Sr2CuSi2O7 in P-421m by ML-r²SCAN and HSE06 -> magnitude of dh 0.00 pC/N
CuAlGeTe4 in #82 by ML-r²SCAN+rVV10 and r²SCAN -> magnitude of dh 0.00 pC/N
BaAl2GeS6 in #1 by ML-r2SCAN -> magnitude of dh 6.97 pC/N
BaGa2As2O7 in R32 by ML-r2SCAN -> magnitude of dh 0.00 pC/N
MgRh2SnO6 in #146 by ML-r²SCAN+U and HSE06 -> magnitude of dh 0.80 pC/N
Li3Ga3Se4S4 in #9 by ML-r2SCAN -> magnitude of dh 2.17 pC/N
BaFeSi5O2N7 in P1 by ML-r2SCAN -> magnitude of dh 3.26 pC/N
Zn3SeS2 in #43 by ML-r²SCAN+rVV10 and r²SCAN -> magnitude of dh 0.15 pC/N
MgGa2Se2S2 in C2 by ML-r2SCAN -> magnitude of dh 0.23 pC/N
ordered Hg0.125Zn0.875Te in #150 by ML-r²SCAN+rVV10 and r²SCAN -> magnitude of dh 0.06 pC/N
Mg2InSbP4 in #31 by ML-r2SCAN -> magnitude of dh 0.46 pC/N
LaSc3V4O16 in #21 by ML-r2SCAN -> magnitude of dh 0.00 pC/N
BiCaO2F in #99 by ML-r2SCAN -> magnitude of dh 21.13 pC/N
ZnIn2Si2Ag4Se10 in #6 by ML-r2SCAN -> magnitude of dh 1.82 pC/N
Sr3Ga3TaGe2O14 in #4 by ML-r2SCAN -> magnitude of dh 0.57 pC/N
BaCaCdP2 in #36 by ML-r²SCAN+rVV10 and r²SCAN -> magnitude of dh 4.53 pC/N
Ba2NiSi2O7 in #113 by ML-r²SCAN and HSE06 -> magnitude of dh 0.00 pC/N
BaAu2SnSeTe3 in #1 by ML-r²SCAN+rVV10 and r²SCAN -> magnitude of dh 4.65 pC/N
Ge3P4 in #159 by ML-r2SCAN -> magnitude of dh 0.37 pC/N
Cu3TaSSe3 in #160 by ML-r2SCAN -> magnitude of dh 0.84 pC/N
LiBi5S8 in #216 by ML-r²SCAN+rVV10 and r²SCAN -> magnitude of dh 0.07 pC/N
CsK2IrH6 in #198 by ML-r2SCAN -> magnitude of dh 0.02 pC/N
PtTiSnO6 in #102 by ML-r²SCAN+U and HSE06 -> magnitude of dh 0.81 pC/N
ordered Ba0.375Sr0.625Si2 in #6 by ML-r2SCAN -> magnitude of dh 1.26 pC/N
ZnIn2GeP4 in #121 by ML-r2SCAN -> magnitude of dh 0.00 pC/N
MgTiO3 in #161 by ML-r2SCAN -> magnitude of dh 6.69 pC/N
Sn3N4 in #159 by ML-r2SCAN -> magnitude of dh 0.24 pC/N
MnP4 in Cc by ML-r2SCAN -> magnitude of dh 0.47 pC/N
Ag3SbS3 in #161 by ML-r2SCAN -> magnitude of dh 15.95 pC/N
CoS2GeN4 in #121 by ML-r2SCAN -> magnitude of dh 0.04 pC/N
LiHfBO4 in #82 by ML-r2SCAN -> magnitude of dh 0.00 pC/N
Y5Mo2O12 in #31 by ML-r²SCAN+U and HSE06 -> magnitude of dh 0.61 pC/N